Estimates from a network trained on simulations for real and hypothetical materials

formula  symmetry  functional  effective mass of electrons [mₑ]
SnHfO<sub>4</sub>  I-4m2  ML-r2SCAN meta-GGA  0.4
Cs2TeS4  C2/m  ML-r2SCAN+rVV10  0.9
NbScCa<sub>2</sub>O<sub>6</sub>  Cmc2<sub>1</sub>  ML-r2SCAN meta-GGA  2.5
Au<sub>2</sub>NiF<sub>8</sub>  C2/m  ML-r2SCAN+rVV10  1.6
Hg<sub>2</sub>TiScRb<sub>2</sub>Cl<sub>12</sub>  Cc  ML-r2SCAN+U+rVV10  5
Ta2Mn2TcMoO12  P63/mmc  ML-r2SCAN+U  2.7
Sc<sub>2</sub>Cu<sub>3</sub>YS<sub>6</sub>  Pnma  ML-r2SCAN meta-GGA  1.2
AgSr<sub>3</sub>Cs<sub>4</sub>F<sub>12</sub>  P-1  ML-r2SCAN meta-GGA  15
PdP<sub>2</sub>O<sub>7</sub>  P2<sub>1</sub>/c  ML-r2SCAN meta-GGA  1.5
BaZnOS  Cmcm  ML-r2SCAN meta-GGA  0.4
NiZnF4  P-1  ML-r2SCAN meta-GGA  0.6
Zn<sub>3</sub>Sr<sub>3</sub>Si<sub>2</sub>GeS<sub>12</sub>  P-3m1  ML-r2SCAN+rVV10  0.4